Estimated by a model fitted to DFT

estimated HSE06 run on β-Ga2O3 [C2/m], substitutional B on the Ga site and substitutional Mo on the Ga site on neighbouring sites (remark: shallow levels aren't counted) finished: (+3/+2) level measured from the valence band maximum = 1.48 eV
ML-HSE06 run on ZnGaInO₄ [P2/m, monoclinic], complex formed by a native O interstitial and a vanadium interstitial, ordered alloy (remark: shallow levels aren't counted) finished: transition level above valence band (+1/0) = 2.81 eV
ML-predicted HSE06 run on bixbyite Y2O3, Ge_i, q = +2 finished: energy barrier for diffusion (excluding formation) = 1.56 eV
estimated DFT-HSE06 run on monoclinic zirconia [P21/c, no. 14], vanadium interstitial complexed with Zr-site La finished: binding energy (positive if they attract) (La_Zr(-1) + vanadium_i(+2) → La_Zr–vanadium_i(+1)) = 0.67 eV
ML-estimated HSE06 run on diamond (C), Te_C-Cr_i complex finished: binding energy associated with Te_C(+1) + Cr_i(+1) → Te_C–Cr_i(+2) = 0.82 eV
ML-predicted HSE06 run on beta-Si3N4 [P63/m], N vacancy next to interstitial Be finished: binding energy (positive if they attract) (v_N(+1) + Be_i(+2) → v_N–Be_i(+3)) = -0.7 eV
ML-predicted HSE06 run on zinc-blende SiGe [F-43m], As on the Ge sublattice directly beside P occupying one Ge site, an ordered alloy (remark: shallow levels aren't counted) finished: energy of the +1/0 transition above the valence band top = 0.98 eV
ML-estimated HSE06 run on HfZrO4 [Pc], Mg at a Zr site paired with the O vacancy, an ordered alloy (remark: shallow levels aren't counted) finished: -2/-4 transition level relative to the CBM (downward) = 0.13 eV
estimated HSE06 run on wurtzite AlN, Ga on the Al site paired with an Al interstitial (remark: shallow levels aren't counted) finished: (+1/-1) level measured from the valence band maximum = 5.02 eV
ML-HSE06 run on Si-I, nearest-neighbour configuration of O at an interstitial site and interstitial Co finished: binding energy when E_F lies at the conduction band's bottom = 0.39 eV
estimated HSE06 run on α-Al2O3 [R-3c], interstitial Cl atom adjacent to the Be_Al substitutional defect (remark: shallow levels aren't counted) finished: ε(+1/0) referenced to the valence band edge = 1.22 eV
ML-estimated r2SCAN run on SiC, W in interstitial configuration, q = +2, 3C finished: migration barrier = 2.06 eV
ML-predicted HSE06 run on Cu2O [Pn-3m], Ga at a Cu site paired with a Li_i interstitial finished: fixed-charge binding energy for Ga_Cu(0) + Li_i(+1) → Ga_Cu–Li_i(+1) = 0.12 eV
ML-predicted HSE06 run on hexagonal La2O3, Si substituting for La immediately neighbouring one C atom in place of a host La atom (remark: shallow levels aren't counted) finished: transition level above valence band (+3/+2) = 0.67 eV
ML-estimated HSE06 run on GaN, interstitial Ta atom in charge state +1, wurtzite finished: migration enthalpy = 1.49 eV
estimated HSE06 run on zinc-blende GaP [F-43m], extra, interstitial lithium atom beside oxygen on the phosphorus site (remark: shallow levels aren't counted) finished: position of the +2/0 level above the VBM = 0.82 eV
ML-estimated HSE06 run on HfO2 [Pca21], first-neighbour pair formed by the Lu-on-Hf substitution and a single Ca atom replacing Hf finished: energy gain upon Ca_Hf(-2) + Lu_Hf(-1) → Ca_Hf–Lu_Hf(-3) = -0.3 eV
estimated r2SCAN run on YOF [R-3m], Cr in interstitial configuration in charge state 0, rhombohedral finished: migration enthalpy = 1.63 eV
ML-HSE06 run on zinc-blende ZnTe, As on Te's site next to a vacancy of Zn finished: binding energy for As_Te(-1) + v_Zn(0) → As_Te–v_Zn(-1) = 0.47 eV
surrogate HSE06 run on hexagonal GeO2, Si substituting for Ge immediately neighbouring Al at a site normally held by Ge (remark: shallow levels aren't counted) finished: transition level above valence band (0/-1) = 1.65 eV
ML-HSE06 run on germanium, germanium vacancy next to a nitrogen atom at an interstitial site finished: binding energy (positive if they attract) (between neutral defects) = 2.3 eV
estimated HSE06 run on YF3 [Pnma], S(i), q = 0, orthorhombic finished: hopping barrier for long-range diffusion = 0.59 eV
estimated HSE06 run on wurtzite BeO [P63mc], Na_Be substitution beside a Hf atom occupying a Be site (remark: shallow levels aren't counted) finished: ε(-1/-3) above the valence band maximum = 9.22 eV
ML-HSE06 run on rhombohedral LaAlO3, empty Al lattice site as a nearest neighbour of the Cl_i defect finished: reaction energy gain for v_Al(0) + Cl_i(+1) → v_Al–Cl_i(+1) = 2.67 eV
ML-predicted HSE06 run on α-quartz SiO2, Mg on Si's site next to interstitial Cu finished: neutral binding energy = 7.02 eV
estimated HSE06 run on bulk hexagonal BN, Cl interstitial beside Ca in place of one B atom (remark: shallow levels aren't counted) finished: transition level below conduction band (0/-2) = 1.03 eV
estimated HSE06 run on zinc-blende AlAs [F-43m], Lu atom occupying an Al site paired with a Te_As substitution finished: binding energy (positive if they attract) (Fermi level at mid-gap) = 0.08 eV
surrogate HSE06 run on bixbyite In2O3, Sc_In-Y_In pair finished: fixed-charge binding energy (q = +1) = 0.11 eV
estimated HSE06 run on zircon (ZrSiO4), Nb on Zr's site next to interstitial Cu finished: binding energy (positive if they attract) (Nb_Zr(-1) + Cu_i(-1) → Nb_Zr–Cu_i(-2)) = 0.36 eV
ML-HSE06 run on CuAu-I ordered InGaAs2 [P-4m2], Mg_Ga-H_i complex, an ordered alloy finished: binding energy associated with Mg_Ga(-1) + H_i(+1) → Mg_Ga–H_i(0) = 0.56 eV
surrogate HSE06 run on Si2N2O [Cmc21], nearest-neighbour pair of F substituting for N and the Cr interstitial (remark: shallow levels aren't counted) finished: ε(+3/+2) above the valence band maximum = 1.5 eV
ML-HSE06 run on 2H-MoS2 [P63/mmc], nearest-neighbor pair of a sodium interstitial and aluminum replacing a molybdenum atom finished: fixed-charge binding energy (q = -1) = 0.95 eV